Output of a DFT surrogate for materials that may not exist (not first-principles results)

At the ML-r2SCAN level, Mg3Sc4N6 (magnesium scandium nitride) (space group R-3m) shows a frequency of the highest longitudinal optical (LO) mode at the Γ point of 721 1/cm.
According to ML-r2SCAN, Y2Be2GeO7 (space group P-421m) has a frequency of the highest longitudinal optical (LO) mode at the Γ point of 1034 1/cm.
At the ML-r2SCAN level, MgMn5Se6 (magnesium manganese selenide) (space group C2/m) shows a frequency of the highest longitudinal optical (LO) mode at the Γ point of 263 1/cm.
According to ML-r2SCAN, ZnCrCu2Bi4S10 (space group P3m1) has a frequency of the highest longitudinal optical (LO) mode at the Γ point of 359 1/cm.
According to ML-r2SCAN+U, Mg2Mn2CoF10 (magnesium manganese cobalt fluoride) (space group R-3c) has a frequency of the highest longitudinal optical (LO) mode at the Γ point of 550 1/cm.
At the ML-r2SCAN+rVV10 level, Sb2Zr3O9 (space group P63/m) shows a frequency of the highest longitudinal optical (LO) mode at the Γ point of 851 1/cm.
According to ML-r2SCAN+rVV10, MgAl4ZnTe8 (magnesium aluminum zinc telluride) (space group Pbcm) has a frequency of the highest longitudinal optical (LO) mode at the Γ point of 376 1/cm.
At the ML-r2SCAN level, KNaTa2O6 (potassium sodium tantalum oxide) (space group R3m) shows a frequency of the highest longitudinal optical (LO) mode at the Γ point of 913 1/cm.
At the ML-r2SCAN+rVV10 level, Fr2Se3 (francium selenide) (space group R3m) shows a frequency of the highest longitudinal optical (LO) mode at the Γ point of 249 1/cm.
At the ML-r2SCAN+rVV10 level, CsEuPS3 (space group P21/c) shows a frequency of the highest longitudinal optical (LO) mode at the Γ point of 566 1/cm.
At the ML-r2SCAN+U level, SrVO(PO4) (space group C2/c) shows a frequency of the highest longitudinal optical (LO) mode at the Γ point of 1075 1/cm.
At the ML-r2SCAN level, the Li-Zr-Ir-Sn compound LiZrIrSn (space group F-43m) shows a frequency of the highest longitudinal optical (LO) mode at the Γ point of 366 1/cm.
According to ML-r2SCAN, TbAg3SnTe2Se3 (space group Cmc21) has a frequency of the highest longitudinal optical (LO) mode at the Γ point of 228 1/cm.
According to ML-r2SCAN, Gd2Ta2O7Br2 (space group C2/m) has a frequency of the highest longitudinal optical (LO) mode at the Γ point of 913 1/cm.
At the ML-r2SCAN+rVV10 level, SrGaS3 (space group C2/c) shows a frequency of the highest longitudinal optical (LO) mode at the Γ point of 451 1/cm.
At the ML-r2SCAN level, F2ZnP2S5 (space group Cm) shows a frequency of the highest longitudinal optical (LO) mode at the Γ point of 793 1/cm.